Estimated by a model fitted to DFT

formula, method, remark, ideal work of separation [J m⁻²]
Rh(001) on NiSi(210) (MnP structure), surrogate r²SCAN+rVV10, "this method has passed no lab check, and failed one on pairs that react", 4.53
film of cubic Laves phase PrMg2(110) on tetragonal CuAl2(211), surrogate r²SCAN+rVV10, -, 2.42
film of tetragonal ZrSiS(001) on full-Heusler Co2FeSi(111), surrogate r²SCAN+rVV10, -, 1.94
P63/mmc Nb2GaC(10-10) on Pm-3m RbCaF3(110), surrogate r²SCAN+rVV10, this method failed a lab check: work of separation, 0.64
Pm-3m BaNbO3(100) on F-43m ZnSe(110), surrogate r²SCAN+rVV10, this method failed a lab check: work of separation, 0.79
film of hexagonal NbAu2(10-11) on cubic Laves phase LuIr2(100), surrogate r²SCAN+rVV10, -, 3.66
film of trigonal ZrS2(0001) on cubic SiC2N4(111), surrogate r²SCAN+rVV10, -, 0.44
film of monoclinic ScAl3N4(010) [wurtzite (11-20)] on palmierite-type Sr3V2O8(0001), surrogate r²SCAN+rVV10, -, 1.22
film of bcc Cs(100) on orthorhombic AlO2H(100), surrogate r²SCAN+rVV10, this method failed a lab check: work of separation, 0.39
film of tetragonal MnIr(110) on MgCu2-type HfMo2(110), surrogate r²SCAN+rVV10, -, 4.65
P63/mmc Zr(10-11) on I41/amd ScPO4(100), surrogate r²SCAN+rVV10, this method failed a lab check: work of separation, 1.8
Fd-3m LaNi2(111) on I4/mmm Hf3Te2(001), surrogate r²SCAN+rVV10, -, 1.15